Formula  Symmetry  System  Functional  Surface energy per unit area [J m-2]
CaMn4B4  P42/n, No. 86  (210) slab  ML-DFT-r2SCAN  2.0
RhVIr2  Cmcm  (010) surface  ML-DFT-r2SCAN  2.8
In4Sn  Cmmm, No. 65  (010) slab  ML-DFT-r2SCAN  0.3
Sc6Cu5Zn  P-1, No. 2  (01-1) slab  ML-DFT-r2SCAN  1.5
CaLuAgTe3  P-1, No. 2  (101) slab  ML-r²SCAN+rVV10  0.5
TiCrGe  Pnma, No. 62  (100) slab  ML-DFT-r2SCAN  2.1
Ca3Pt7Al2  R-3m  (01-12) surface  ML-DFT-r2SCAN  1.4
BeInAlTe4  I-4, No. 82  (210) slab  ML-DFT-r2SCAN  0.4